Estimates, from a fitted model

Columns: ML-estimated enthalpy of formation ΔH_f [eV/at.]; ML-estimated melting temperature [K]; ML-estimated thermal conductivity k [W/(m K)]
MoN2 (molybdenum dinitride) -0.25 1893 56
Li2Pr3Al2Ag3Ge5 -0.59 1307 16.4
BaMg(SiO3)2 -3.32 1675 2.54
Hg3Sb2F12 -1.93 597 0.62
Nb2C3 -0.48 3053 38.8
Bi8S9 -0.31 987 0.90
SmIn4P3O15 -2.51 1699 2.86
Sr5Rh3 -0.23 980 13.7
Mg2SnS3 -1.25 1346 1.38
CeSeI -2.02 1592 1.08
Mg2Pt15Sn3 -0.52 1729 20.6
Sr(HO)2 -2.01 1016 8.1
SeNi5 -0.12 1333 15.9
P2N -0.04 1006 33.4
CsIn4 -0.22 707 20.4
TlOF (thallium(III) oxyfluoride) -1.34 1121 3.08
Pt4O -0.05 1512 21.0
Ca3Gd2AsN3 -1.40 1928 2.57
Cs6Na3Zn2Br13 -1.84 770 0.387
Mg2GeH2O5 [#44] -2.22 1341 6.0
SnCl -0.78 490 4.79
Zr5Ni4 -0.44 1363 7.5
RbCr2Cu3Se5 -0.66 1255 0.84
Ag12In4S13 -0.36 1026 0.360